The following values are all machine-learning estimates of the named functional's results, rather than calculations or measurements. Some random noise has been added.

With exchange and correlation described by ML-predicted r2SCAN meta-GGA, the work of separation (relaxed, with the impurity staying on whichever surface gives the lower energy) for the V (110)/K-terminated KMgF3 (001) interface with 3.2 atoms of S per square nanometre (remark: not checked against measurements) is 0.2 J m-2.
Going by ML-predicted r2SCAN meta-GGA, the dopant segregation energy (best interface site relative to the semiconductor interior, negative if the interface is preferred) for the TaC (rock salt)/SiGe (110) heterointerface hosting a substitutional Zn atom (remark: an idealized interface) should be about -0.7 eV.
The ML-predicted HSE06 hybrid DFT data give the complex binding energy (neutral defects, positive if bound) for B on Si's site next to Sc on Ge's site in zinc-blende SiGe (F-43m, an ordered alloy) as about 0.85 eV.
The ML-predicted HSE06 hybrid DFT value of the complex binding energy (energy released on pairing) for neutral defects for the Ni-F pair (NiSi–FSi) in silicon (Si) is 2.0 eV.
Entry for the W (110)/polar orthorhombic hafnia-type ZrO2 (110) junction incorporating a sheet density of 5.4e14 Si atoms per cm² (remark: this method failed a lab check: a work of adhesion's change between two substrates): ML-predicted r2SCAN+rVV10 relaxed work of separation (cost per unit area of detaching the film, with the impurity on the more favourable face) = 1.6 J m-2.
Going by ML-predicted r2SCAN meta-GGA, the interfacial work of separation for a layer of Ir (111) on a substrate of Nb2O5 (110) with C at an areal density of 4.1 nm^-2 sandwiched between them (remark: not checked against measurements) should be 0.3 J m-2.
Turning to a hydrogen dopant on a nitrogen site paired with a silicon dopant on a nitrogen site (H_N–Si_N) in hexagonal boron nitride, the ML-predicted HSE06 hybrid DFT association energy (positive means attraction) for neutral defects amounts to about 3.4 eV.
The short answer is that the ML-predicted HSE06 hybrid DFT complex binding energy for neutral pair from neutral constituents (energy cost of separating the pair) for Hf incorporated on the Ge sublattice adjacent to Cd incorporated on the Si sublattice in zinc-blende SiGe (ordered alloy) is about 0.4 eV.
